Calculated results with some random noise added

approximate DFT-HSE06 gives a nearest-neighbor $\mathrm{Mg_{Hf}}$–$\mathrm{Ta_{Hf}}$ pair in baddeleyite-type hafnium dioxide a (2-/1-) charge transition level above the VBM of 4.73 eV.

approximate DFT-HSE06 predicts that a nearest-neighbor $\mathrm{Al_{Hf}}$–$\mathrm{Ta_{Hf}}$ pair in hafnium zirconate (HfZrO$_{4}$) [Pc] (an ordered alloy) has a (2-/1-) charge transition level above the VBM of 5.41 eV.